Estimated by a model fitted to DFT

- Fm-3m PtIn2(110) deposited on Pm-3n V3Si(100): ML-predicted r²SCAN+rVV10 work of separation 2.7 J/m²
- Fd-3m LaPt2(110) on Im-3m Cs(110): ML-predicted r²SCAN+rVV10 work of separation 0.76 J/m²
- P-31m Ta2N(10-10) deposited on Pnma IrGe(001): ML-predicted r²SCAN+rVV10 work of separation 3.77 J/m²
- Im-3m Na(100) deposited on P43212 Y2Ge2O7(001): ML-predicted r²SCAN+rVV10 (remark: this method failed a lab check: work of separation) work of separation 0.77 J/m²